Output of a DFT surrogate (not calculations):

ML-r²SCAN+rVV10 gives a-Ti50Si30N20 (density 2.249 g/cm³) (remark: a learned potential made the glass) a Young's modulus of 172 GPa. ML-r²SCAN+rVV10 predicts that amorphous Cu36Si28H36 at 2.574 g/cm³ (remark: a learned potential made the glass) has a Young's modulus of 141 GPa. ML-r²SCAN+rVV10 predicts that amorphous 77.1TeO2-11.7P2O5-11.2SiO2 (mol%) (remark: a learned potential made the glass) has a Young's modulus of 49.0 GPa. ML-r²SCAN+rVV10 predicts that a-C47Si39O8H6 (density 2.411 g/cm³) (remark: a learned potential made the glass) has a Young's modulus of 194 GPa. ML-r²SCAN+rVV10 gives amorphous 62.8Al2O3-14.2Ta2O5-23HfO2 (mol%) (remark: a learned potential made the glass) a Young's modulus of 148 GPa. ML-r²SCAN+rVV10 predicts that a-In19S81 (remark: a learned potential made the glass) has a Young's modulus of 20.4 GPa. ML-r²SCAN+rVV10 gives a-Ba29Ge29Te42 (remark: a learned potential made the glass) a Young's modulus of 26.9 GPa. ML-r²SCAN predicts that Ca68Ti26B6 metallic glass (remark: a learned potential made the glass; the modulus is about 15% above a fully relaxed glass's) has a Young's modulus of 21.6 GPa. ML-r²SCAN+rVV10 predicts that amorphous Si5Te95 (remark: a learned potential made the glass) has a Young's modulus of 18.5 GPa. ML-r²SCAN+rVV10 gives a-Al0.59Ba0.19Si0.11Mg0.11O1.093N0.208 (remark: a learned potential made the glass) a Young's modulus of 101 GPa. ML-r²SCAN+rVV10 predicts that a-Hf0.64La0.23Y0.13O1.235N0.39 (remark: a learned potential made the glass) has a Young's modulus of 123 GPa. ML-r²SCAN+rVV10 predicts that a-Si0.83Mg0.17O0.612N0.812 (remark: a learned potential made the glass) has a Young's modulus of 171 GPa.